Machine-learning estimates, not calculations

compound & functional & remark & W_sep [J/m^2] \\
\hline
P6/mmm YGa₂ (101̄1) deposited on R3̄m PtCoO₂ (011̄2) & ML-r2SCAN+rVV10 & - & 2.38 \\
P4/mmm MnPd (110) deposited on Fm3̄m Pt (111) & ML-r2SCAN+rVV10 & - & 4.11 \\
P3̄m1 Ni₂In₃ (0001) deposited on R3̄m SnSb₂Te₄ (0001) & ML-r2SCAN+rVV10 & this method failed a lab check: work of separation & 0.83 \\
P4/mbm V3B2(100) on Pnma NdRhO3(011) & ML-r2SCAN+rVV10 & this method failed a lab check: work of separation & 4.91 \\
P6₃/mmc TlInS₂ (0001) deposited on P4̄2₁m BaS₃ (101) & ML-r2SCAN+rVV10 & - & 0.39 \\
Ru (0001)/BaWO₄ (101) & ML-r2SCAN+rVV10 & this method failed a lab check: a work of adhesion's change between two substrates & 0.73 \\
C2/c Pd₅B₂ (201) deposited on P6₃/mmc C (0001) & ML-r2SCAN+rVV10 & - & 0.65 \\
P6₃/mmc Hf (101̄1) deposited on C2/c LaNbO₄ (010) & ML-r2SCAN+rVV10 & this method failed a lab check: work of separation & 1.91 \\
Fm-3m PbTe(100) on P42/mnm TiO2(100) & ML-r2SCAN+rVV10 & - & 0.49 \\
P6₃/mmc Co (0001) deposited on Fm3̄m Ca (111) & ML-r2SCAN+rVV10 & - & 2.57 \\
Fm3̄m Co₂FeGa (100) deposited on P4̄m2 InGaP₂ (100) [zincblende (110)] & ML-r2SCAN+rVV10 & this method failed a lab check: work of separation & 2.59 \\
Pnma ZrPtGe (100) deposited on I4₁/amd TiO₂ (112) & ML-r2SCAN+rVV10 & this method failed a lab check: work of separation & 2.43 \\